compound; symmetry; theory; static relative permittivity
Cs2TeO3; P-3, no. 147; ML-HSE06; 7.7
Y4Be3Al3N9; P-1, no. 2; ML-r²SCAN; 19.6
Mg4CdS5; Cmc21; ML-r²SCAN; 6.8
Fe2CoAg3F9; Pbcn, no. 60; ML-r2SCAN+U and HSE06; 9.6
Fe2SiGeS2O3; Cm; ML-r2SCANh; 10.2
K4LiCr2AgF12; C2/c, no. 15; ML-r2SCAN+U and HSE06; 7.9
NaLiInBTe4; I-42d, no. 122; ML-HSE06+D3; 9.8
C6H20N2O8P2; P21/c; ML-HSEsol; 4.11
RbMoO(TeO4)F; P4/nmm, no. 129; ML-r2SCAN+U and HSE06; 12.8
CaMg3H8; P-4m2; ML-r2SCAN+U+rVV10 and HSE06; 10.7
Ca3Ag6As4S12; R3, no. 146; ML-r2SCAN and r2SCAN+rVV10; 11.2
ZnMn3O7·3H2O; R-3, no. 148; ML-r²SCAN; 12.3
MgCl2; R-3m, no. 166; ML-r2SCAN+U+rVV10 and HSE06; 5.19
Ba3Al2P4; Pnma, no. 62; ML-r2SCAN and r2SCAN+rVV10; 17.3
KHf4Ta2N9; P-1, no. 2; ML-r²SCAN; 23.2
Li4NiTeO6; P-1, no. 2; ML-r2SCAN+U and HSE06; 12.7
Nd2V3BO12; P1, no. 1; ML-HSE06; 12.5
MgF2; P4_2/mnm, no. 136; ML-r2SCAN+U and HSE06; 5.08
Hf2(CN2)Cl6; I222, no. 23; ML-r2SCANh; 6.04
YCuO4; P21/c; ML-r2SCAN and HSE06; 15.8
Ba4Sr2Al3O9F3; P3; ML-r2SCAN+U and HSE06; 14.3
InAl26P27; F-43m, no. 216; ML-r2SCANh; 9.3
DyZn2CuTePbSe4; C2, no. 5; ML-r²SCAN; 24.0
NdRh2SeClF4; P1, no. 1; ML-r²SCAN; 13.6
pyrite-type MgO2; -; ML-r²SCAN; 6.49
W7MoSi16O48; C2, no. 5; ML-r2SCAN+U; 7.3
Y5Np2O12; C2/m, no. 12; ML-PBEsol+U; 16.4
Al2TeSO; Pma2, no. 28; ML-r2SCAN and r2SCAN+rVV10; 8.0
CuSc2GaO6; Ibca, no. 73; ML-r2SCAN+U and HSE06; 17.2
Ti3H5N5O3Sr; Cc, no. 9; ML-r2SCAN and r2SCAN+rVV10; 19.1
CuCdSi3As5; Pna21; ML-r2SCAN and r2SCAN+rVV10; 13.7
NaCa3V4Cu4O16; P-1; ML-r²SCAN; 17.3